Calculated results with some random noise added

When vanadium migration by the interstitial mechanism in GeO2 in P3121 (α-quartz, charge +2, unpaired electrons: 3) is calculated with approximate r2SCAN, the energy barrier for migration along [0 0 1] is 0.38 eV.
When La on Hf's site next to Si on Hf's site in monoclinic HfO2 in P21/c is calculated with approximate HSE06 (remark: some electrons of La_Hf–Si_Hf(-3) may be the host's own), the (-/3-) thermodynamic transition level above the valence band edge is 5.07 eV.
We ran approximate HSE06 on O on F's site next to interstitial F in CaF2 in Fm-3m (remark: O_F–F_i(-2) is lower with its parts further apart) and found that its binding energy E_b (energy cost of separating the pair) for O(F)^{-} + F(i)^{-} ⇌ (O(F)-F(i))^{2-} is -0.56 eV.
We ran approximate HSE06 on the Y(Zr)–Nb(Zr) complex in m-ZrO2 (remark: the host may rearrange around Y_Zr(+1)) and found that its binding energy E_b (energy cost of separating the pair) for Fermi level at the host's own trapped hole's level is -0.09 eV.
We ran approximate r2SCAN on Ga hopping between interstitial positions in rutile TiO2 in P4_2/mnm, no. 136 (q = +3) and found that its energy barrier for migration along [0 0 1] is 0.61 eV.
When As hopping between interstitial positions in cuprite Cu2O in Pn-3m, no. 224 (q = +1) is calculated with approximate r2SCAN (remark: The lowest form's or the saddle's largest moves, in the smaller cell and then in HSE06, add up to over 0.8 Å, so HSE06's value is less sure), the migration energy (E_m) for three-dimensional transport is 0.1 eV.
When the V(O)–Si(Al) complex in theta-Al2O3 in C2/m, no. 12 is calculated with approximate HSE06 (remark: Si_Al–v_O(+3) has rearranged away from the named sites), the binding energy E_b (energy cost of separating the pair) for Si(Al)^{+} + V(O)^{2+} ⇌ (Si(Al)-V(O))^{3+} is -0.68 eV.
We ran approximate r2SCAN on V(Al)-mediated Nb(Al) diffusion in fcc Al in Fm-3m, no. 225 and found that its migration energy (E_m) for three-dimensional transport is 2.51 eV.
When the H(i)–In(Ga) complex in wurtzite GaN is calculated with approximate HSE06, the binding energy E_b (energy cost of separating the pair) for In(Ga)^{0} + H(i)^{+} ⇌ (In(Ga)-H(i))^{+} is -0.22 eV.
When the V(O)–V(O) complex in cubic Y2O3 is calculated with approximate HSE06, the (4+/3+) thermodynamic transition level above the valence band edge is 2.25 eV.
When the Mo(In)–Ga(In) complex in c-In2O3 is calculated with approximate HSE06, the (2+/+) thermodynamic transition level above the valence band edge is 2.26 eV.
When La on Hf's site next to Y on Hf's site in HfZrO4 in Pc (an ordered alloy) is calculated with approximate HSE06 (remark: the host may rearrange around La_Hf–Y_Hf(+2); the host may rearrange around La_Hf(+1); the host may rearrange around Y_Hf(+1)), the binding energy E_b (energy cost of separating the pair) for La(Hf)^{+} + Y(Hf)^{+} ⇌ (La(Hf)-Y(Hf))^{2+} is 0.78 eV.
We ran approximate HSE06 on the Pt(Si)–Ge(Si) complex in diamond cubic Si and found that its binding energy E_b (energy cost of separating the pair) for neutral defects is -0.08 eV.
We ran approximate HSE06 on the N(O)–F(O) complex in hafnon (HfSiO4) and found that its binding energy E_b (energy cost of separating the pair) for F(O)^{+} + N(O)^{-} ⇌ (F(O)-N(O))^{0} is 0.84 eV.
When the Sb(Sn)–In(Sn) complex in rutile SnO2 is calculated with approximate HSE06, the binding energy E_b (energy cost of separating the pair) for Fermi energy at the conduction band edge is 0.45 eV.
We ran approximate HSE06 on the Ga(Cd)–Ga(Cd) complex in zinc-blende CdTe in F-43m, no. 216 and found that its binding energy E_b (energy cost of separating the pair) for neutral defects is 0 eV.
We ran approximate HSE06 on P on Si's site next to a vacancy of Zr in ZrSiO4 in I41/amd (remark: the host may rearrange around P_Si–v_Zr(+2); a lower state of P_Si–v_Zr(+2) may be missing; P_Si–v_Zr can rearrange into a lower defect; the host may rearrange around v_Zr(+1); a lower state of v_Zr(+1) may be missing) and found that its binding energy E_b (energy cost of separating the pair) for Fermi energy at the valence band edge is 0.21 eV.
When the H(i)–P(Si) complex in Si2N2O in Cmc2_1, no. 36 is calculated with approximate HSE06, the (0/2-) thermodynamic transition level below the conduction band edge is 1.58 eV.
When the Zn(i)–S(O) complex in wurtzite ZnO in P6_3mc, no. 186 is calculated with approximate HSE06, the binding energy E_b (energy cost of separating the pair) for neutral defects is 0.11 eV.
We ran approximate HSE06 on the H(i)–Ge(C) complex in cubic diamond (C) (remark: Ge_C–H_i(0) is lower with its parts further apart) and found that its (0/-) thermodynamic transition level above the valence band edge is 3.98 eV.
We ran approximate HSE06 on the V(As)–O(As) complex in zinc-blende GaAs in F-43m, no. 216 (remark: the host may rearrange around O_As–v_As(0); O_As–v_As can rearrange into a lower defect; v_As can rearrange into a lower defect) and found that its binding energy E_b (energy cost of separating the pair) for O(As)^{+} + V(As)^{-} ⇌ (O(As)-V(As))^{0} is 0.81 eV.
When Se on S's site next to interstitial H in 2H-MoS2 in P63/mmc is calculated with approximate HSE06, the binding energy E_b (energy cost of separating the pair) for Se(S)^{0} + H(i)^{+} ⇌ (Se(S)-H(i))^{+} is 0.44 eV.
When the V(O)–V(O) complex in wurtzite BeO is calculated with approximate HSE06, the binding energy E_b (energy cost of separating the pair) for neutral defects is 0.26 eV.
When the V(B)–Si(As) complex in c-BAs is calculated with approximate HSE06, the (0/-) thermodynamic transition level above the valence band edge is 0.34 eV.
When B on Si's site next to C on Si's site in 3C-SiC in F-43m is calculated with approximate HSE06, the binding energy E_b (energy cost of separating the pair) for B(Si)^{-} + C(Si)^{0} ⇌ (B(Si)-C(Si))^{-} is 0.01 eV.
When the N(B)–Be(B) complex in h-BN is calculated with approximate HSE06, the binding energy E_b (energy cost of separating the pair) for Fermi energy at mid-gap is 1.2 eV.
When S on P's site next to a vacancy of P in zinc-blende GaP in F-43m is calculated with approximate HSE06 (remark: S_P–v_P(-2) can rearrange into a lower defect; S_P–v_P can rearrange into a lower defect; v_P(-3) can rearrange into a lower defect; v_P can rearrange into a lower defect; a lower state of v_P(-3) may be missing), the binding energy E_b (energy cost of separating the pair) for Fermi energy at the conduction band edge is 1.48 eV.
When the V(O)–V(Al) complex in rhombohedral LaAlO3 is calculated with approximate HSE06 (remark: the host may rearrange around v_Al–v_O(+3); the host may rearrange around v_Al–v_O(+2)), the (3+/2+) thermodynamic transition level above the valence band edge is 0.14 eV.
We ran approximate HSE06 on the Sn(Ge)–S(Ge) complex in diamond-cubic Ge and found that its binding energy E_b (energy cost of separating the pair) for neutral defects is 0.84 eV.
We ran approximate HSE06 on a vacancy of Si next to interstitial O in beta-Si3N4 in P63/m (remark: v_Si–O_i(-4) may not be converged; v_Si–O_i can rearrange into a lower defect) and found that its (3-/4-) thermodynamic transition level above the valence band edge is 2.91 eV.
When the N(P)–Cd(In) complex in zinc-blende InP is calculated with approximate HSE06, the binding energy E_b (energy cost of separating the pair) for neutral defects is 0.04 eV.
We ran approximate HSE06 on Te on Sb's site next to a vacancy of Ga in zinc-blende GaSb in F-43m and found that its binding energy E_b (energy cost of separating the pair) for neutral defects is 1.8 eV.